Surrogate-model predictions

## monoclinic HfO2, Mn on Hf's site next to Ti on Hf's site
ML-estimated HSE06 results
pair binding energy at total charge -2: 0.25 eV

## MgO (space group Fm-3m), single Al atom replacing Mg next to Cl at a site normally held by O
estimated HSE06 results
binding energy evaluated at the conduction band's bottom: 0.34 eV

## Hf0.5Zr0.5O2 in hafnia's polar orthorhombic form, with Hf and Zr in alternate (001) planes, H interstitial immediately neighbouring K at a site normally held by Hf
surrogate HSE06 results
binding energy (positive if they attract) (Fermi level at mid-gap): 0.87 eV

## bulk hexagonal BN, carbon at a boron site next to substitutional phosphorus on the boron sublattice
ML-predicted HSE06 results
neutral binding energy: 0.52 eV

## α-Al2O3, interstitial Li atom and one K atom in an interstitial position side by side
estimated HSE06 results
binding energy for K_i(+1) + Li_i(-1) → K_i–Li_i(0): 1.48 eV

## diamond (C), Li_i-Li_i pair
surrogate HSE06 results
binding energy when E_F lies at mid-gap: -0.52 eV

## wurtzite GaN (space group P63mc), manganese atom occupying a gallium site next to manganese substituting for gallium
surrogate HSE06 results
E_B (neutral): 0.56 eV

## bixbyite Sc2O3, complex of an Al_Sc substitution and substitutional Y on the Sc sublattice
ML-estimated HSE06 results
binding energy, neutral complex from neutral partners: 0.2 eV

## ZnTe (space group F-43m), nearest-neighbor pair of a V_Te vacancy and Ti at a Zn site
estimated HSE06 results
charge-conserving binding energy for Ti_Zn(0) + v_Te(0) → Ti_Zn–v_Te(0): 0.5 eV

## low quartz (SiO2), Zn-on-Si substitution and a single Li interstitial on neighbouring sites
estimated HSE06 results
complex binding energy with E_F at the conduction band's bottom: 0.78 eV

## zinc-blende GaAs, As_Ga-F_As pair
ML-predicted HSE06 results
reaction energy gain for As_Ga(0) + F_As(0) → As_Ga–F_As(0): 2.06 eV

## rutile SnO2, Cd on Sn's site next to F on O's site
estimated HSE06 results
binding energy (positive if they attract) (Cd_Sn(-1) + F_O(+1) → Cd_Sn–F_O(0)): 1.15 eV